{"formula": "Fm-3m Pd(111) on F-43m BeTe(111)A, fit 3", "xc": "ML-r2SCAN+rVV10 with HSE06 band edges", "remark": "this method failed a lab check", "Schottky barrier Φ_n [eV]": 1.74}
{"formula": "Sc5Si3 (10-10) (P63/mcm) deposited on SrO (100) (Fm-3m)", "xc": "ML-r2SCAN+rVV10 with HSE06 band edges", "remark": "this method failed a lab check", "Schottky barrier Φ_n [eV]": 0.46}
{"formula": "P-6m2 MoP(10-10) on Fm-3m HfO2(111)", "xc": "ML-r2SCAN+rVV10 with HSE06 band edges", "remark": "this method failed a lab check", "Schottky barrier Φ_n [eV]": 2.10}
{"formula": "Cr2AlC (10-10) (P63/mmc) deposited on SiO2 (110) (I-42d)", "xc": "ML-r2SCAN+rVV10 with HSE06 band edges", "remark": "this method failed a lab check", "Schottky barrier Φ_n [eV]": 2.98}
{"formula": "Mo2N (001) (I41/amd) deposited on MgAl2Se4 (0001) (R-3m)", "xc": "ML-r2SCAN+rVV10 with HSE06 band edges", "remark": "this method failed a lab check", "Schottky barrier Φ_n [eV]": -0.01}
{"formula": "LaGa2 (0001) (P6/mmm) deposited on Ca2Pt3O8 (0001) (R-3m)", "xc": "ML-r2SCAN+rVV10 with HSE06 band edges", "remark": "this method failed a lab check", "Schottky barrier Φ_n [eV]": 0.94}
{"formula": "Mg (0001) (P63/mmc) deposited on YGaAs2 (010) (Pmc21) [wurtzite (10-10)]", "xc": "ML-r2SCAN+rVV10 with HSE06 band edges", "remark": "this method failed a lab check", "Schottky barrier Φ_n [eV]": 0.26}
{"formula": "V2C (110) (Pbcn) deposited on GaSe (0001) (P63/mmc)", "xc": "ML-r2SCAN+rVV10 with HSE06 band edges", "remark": "this method failed a lab check", "Schottky barrier Φ_n [eV]": 1.06}